Estimated by a model fitted to DFT

P63/mcm Hf5Ge3(10-10) on Pm-3m SrTiO3(110) was studied in ML-estimated r2SCAN+rVV10 (remark: this method failed a lab check: work of separation), where its work of separation equals 2.7 J/m².

Within ML-estimated r2SCAN+rVV10, the Mg (0001)/LaScO3 (001) interface (remark: this method failed a lab check: a work of adhesion's change between two substrates) is found to have a work of separation of 1 J/m².

Within ML-estimated r2SCAN+rVV10, the monoclinic MoO2 (010)/Sr3SiO5 (110) interface (remark: this method failed a lab check: work of separation) is found to have a work of separation of 1.5 J/m².

the AgInO2 (01-12)/K2PtCl6 (100) interface was studied in ML-estimated r2SCAN+rVV10, where its work of separation equals 0.4 J/m².

Within ML-estimated r2SCAN+rVV10, the Zr2InN (10-10)/SrIn2O4 (101) interface (remark: this method failed a lab check: work of separation) is found to have a work of separation of 2.4 J/m².

the Hf5Si3 (0001)/Pt2Te3 (0001) interface was studied in ML-estimated r2SCAN+rVV10, where its work of separation equals 2.1 J/m².

Within ML-estimated r2SCAN+rVV10, I4/mcm Pt3Ge(101) on I4/mcm W5Si3(101) is found to have a work of separation of 3.8 J/m².

Within ML-estimated r2SCAN+rVV10, the ε-GaSe (0001)/Ba2ZnAs2 (110) interface is found to have a work of separation of 0.4 J/m².

the Ti (0001)/TiB (001) interface was studied in ML-estimated r2SCAN+rVV10, where its work of separation equals 5.3 J/m².

Within ML-estimated r2SCAN+rVV10, the Ni2In3 (0001)/BaAg5 (0001) interface is found to have a work of separation of 1.9 J/m².

Within ML-estimated r2SCAN+rVV10, P63/mmc Mg(0001) on R-3m SrSn2As2(0001) is found to have a work of separation of 0.6 J/m².

the ErAs (100)/Cd (10-11) interface was studied in ML-estimated r2SCAN+rVV10, where its work of separation equals 1.1 J/m².

the LaLuO3 (100)/CuBSe2 (101) interface was studied in ML-estimated r2SCAN+rVV10, where its work of separation equals 1.1 J/m².

Within ML-estimated r2SCAN+rVV10, the CsCl (110)/Sb2Se3 (100) interface is found to have a work of separation of 0.2 J/m².

Within ML-estimated r2SCAN+rVV10, Cmce P(010) on P-3m1 CaMg2As2(0001) is found to have a work of separation of 0.6 J/m².

Within ML-estimated r2SCAN+rVV10, the Hf (0001)/bixbyite-structured In2O3 (110) interface (remark: this method failed a lab check: a work of adhesion's change between two substrates) is found to have a work of separation of 4 J/m².

Within ML-estimated r2SCAN+rVV10, I4/m Ti4O5(001) on Cmcm Pd3S(110) is found to have a work of separation of 2.3 J/m².

Within ML-estimated r2SCAN+rVV10, the Cr (110)/MgB2 (10−11) interface (remark: this method has passed no lab check, and failed one on pairs that react) is found to have a work of separation of 4 J/m².

Within ML-estimated r2SCAN+rVV10, the MnAl (001)/BaNb4O6 (001) interface is found to have a work of separation of 1.9 J/m².

the MoSi2 (001)/ZrB12 (100) interface was studied in ML-estimated r2SCAN+rVV10, where its work of separation equals 3.2 J/m².

Within ML-estimated r2SCAN+rVV10, the CuAl (001)/CuInTe2 (001) interface (remark: this method failed a lab check: work of separation) is found to have a work of separation of 1.6 J/m².

Within ML-estimated r2SCAN+rVV10, the Mo (111)/Cd (0001) interface is found to have a work of separation of 2.4 J/m².

R-3m B13C2(0001) on Pm-3m PrCd(110) was studied in ML-estimated r2SCAN+rVV10, where its work of separation equals 3 J/m².

the Be (0001)/CoSi (110) interface was studied in ML-estimated r2SCAN+rVV10 (remark: this method has passed no lab check, and failed one on pairs that react), where its work of separation equals 2.5 J/m².

P6/mmm NbB2(10-11) on Fd-3m YNi2(111) was studied in ML-estimated r2SCAN+rVV10, where its work of separation equals 3.4 J/m².

Within ML-estimated r2SCAN+rVV10, the PaIr3 (100)/TaO2 (100) interface is found to have a work of separation of 2.3 J/m².

the IrF3 (01-12)/trigonal SiO2 (10-10) interface was studied in ML-estimated r2SCAN+rVV10, where its work of separation equals 3.5 J/m².

the SiSe2 (110)/TiPtGe (110) interface was studied in ML-estimated r2SCAN+rVV10, where its work of separation equals 0.9 J/m².

Within ML-estimated r2SCAN+rVV10, the Ga (111)/TiS2 (0001) interface (remark: this method failed a lab check: work of separation) is found to have a work of separation of 0.9 J/m².

C2 Ni5Ge3(100) on P63/mmc C(0001) was studied in ML-estimated r2SCAN+rVV10, where its work of separation equals 0.6 J/m².

Within ML-estimated r2SCAN+rVV10, the Nb3Te (110)/Tc (10-10) interface is found to have a work of separation of 5 J/m².

the Ta2C (0001)/ZnSiN2 (010) interface was studied in ML-estimated r2SCAN+rVV10 (remark: this method failed a lab check: work of separation), where its work of separation equals 3.4 J/m².